Predictions of a model fitted to DFT for possibly hypothetical materials (not first-principles results):

Within ML-r²SCAN+rVV10, triclinic Ba2Hf2OHF13 (space group P1) is found to have an enthalpy of formation of -3.70 eV atom⁻¹.
rhombohedral SrHf2N2 (strontium hafnium nitride) (space group R-3m) was studied in ML-r²SCAN, where its enthalpy of formation equals -1.33 eV atom⁻¹.